# Predictions of a model fitted to DFT for known or invented materials (not calculations)

Compound; Symmetry; Case; Theory; Remark; Result
Ba2Nb2O7; No. 36; niobium–barium anti-site defect pair, charge: 0; ML-r2SCAN; -; defect formation energy E_form of a closely spaced antisite pair 4.06 eV
glassy In0.56Hf0.24Zn0.13Sn0.07O1.59; -; -; ML-r2SCAN+rVV10; a learned potential made the glass; energy of formation ΔEf -2.27 eV/atom
C3H3MnNaO6; No. 7; -; ML-r2SCAN+U; -; rigidity modulus 13.5 GPa
(101) InGe2IrO4 surface; No. 119; -; ML-r2SCAN; -; surface formation energy 0.65 J/m2
CaHgTi2O6; No. 121; -; ML-r2SCAN; -; average linear thermal expansivity at T = 300 K 10.3 10⁻⁶/K
Rb4OsO4; I4/m; Os vacancy, in the growth that favours it most; ML-r2SCAN with HSE06 band edges; further charges may be stable; defect formation energy with EF halfway between the VBM and CBM 1.92 eV
W2Cu5Ga; P3m1; (11-21) surface; ML-r2SCAN; -; surface formation energy 2.09 J/m2
Ti2Al2SnGe2AsPd; P21/c; -; ML-r2SCAN+rVV10; -; estimated bandgap energy 0.00 eV
CsTmZnTe3; No. 63; Bi atom occupying a Te lattice site; ML-HSE06; "further charges may be stable; 4f levels left out"; acceptor ionization energy (0/−1) 0.57 eV
glassy Si0.44Al0.29Ti0.27O1.855; -; -; ML-r2SCAN; a learned potential made the glass; per-atom formation energy -3.00 eV/atom
RaBaCu4N8; No. 65; -; ML-HSE06; -; estimated bandgap energy 0.04 eV
(101) Sc2PdGa8 surface; No. 123; -; ML-r2SCAN; -; surface formation energy 1.03 J/m2
Zr4SiC3; P63/mmc; (10-12) surface; ML-r2SCAN; -; vacuum work function 3.30 eV
Nb0.8Hf0.2Te2.06N0.23/GaN interface; -; -; ML-r2SCAN with hybrid band edges; "a learned potential made the glass; this method failed a lab check"; conduction band offset (insulator minus the semiconductor) 0.83 eV
monolayer MoSi2N4 on Td-WTe2; -; -; ML-r2SCAN+rVV10 with HSE06 band edges; this method failed a lab check; φBn 0.95 eV
glassy As28Se66Te6; -; -; ML-r2SCAN with HSE06's shift; "a learned potential made the glass; this method failed a lab check"; estimated Tauc-plot optical bandgap 1.39 eV
Sr4InIrO8; Cmmm; (010) surface, from the bulk band edges; ML-r2SCAN; -; IP 3.09 eV
K4ScIn3Se8; No. 166; -; ML-HSE06; -; estimated bandgap energy 1.84 eV
amorphous SiO2/HfO2 with an oxide layer of 75% W and 25% Ge; -; -; ML-r2SCAN; "a learned potential made the glass; this method failed a lab check; the HfO2 is largely crystalline"; Vt shift -0.193 V
(010) calcium metaphosphate surface; No. 9; -; ML-r2SCAN+rVV10; -; IP 8.21 eV
IrO2(110)/1L-ZrNCl contact; -; -; ML-r2SCAN+rVV10 with HSE06 band edges; this method failed a lab check; φBn 1.24 eV
barium trimolybdate; No. 14; Ni atom occupying a Mo lattice site; ML-r2SCAN with HSE06 band edges; further charges may be stable; acceptor ionization energy (0/−1) 2.02 eV
LaPtP2; No. 129; -; ML-r2SCAN; -; free-carrier plasma frequency 4.18 eV
CaTi4O9; No. 59; Ca vacancy hopping, ion charge: 2, path: the easiest; ML-HSE06 on a learned potential's paths; -; Em 1.37 eV
Ba2LaNbO6; No. 12; -; ML-r2SCAN; -; static relative permittivity 46.1
glassy Hf0.45La0.43Si0.12OxNy (N/(N+O) = 0.42); -; -; ML-r2SCAN with HSE06's shift; "a learned potential made the glass; this method failed a lab check"; estimated Tauc-plot optical bandgap 3.44 eV
PbIn2F4; No. 139; -; ML-r2SCAN+rVV10; -; formation energy from the elements -2.07 eV/atom
film of orthorhombic CuTe(001) on cubic CoAl2O4(100); -; -; ML-r2SCAN+rVV10; this method failed a lab check; ideal work of separation (W_sep) 0.41 J/m2
LiTmSiO4; No. 62; -; ML-HSE06; 4f levels left out; estimated bandgap energy 6.74 eV
GaAg2B2S2ClO3; P21; -; ML-HSE06; -; estimated bandgap energy 3.31 eV
Cs18K3Ba6Br34; No. 71; -; ML-r2SCAN+rVV10; -; average lattice thermal conductivity κL at 300 K without isotope scattering (Boltzmann transport equation, r2SCAN) 0.37 W/(m·K)
La0.5Bi0.5GaO3/NaTa0.25Sb0.75O3 on PbTiO3(001); -; -; an ML model of a dielectric-dependent hybrid + spin-orbit coupling; this method failed a lab check; valence band offset of the first layer with respect to the second layer 1.19 eV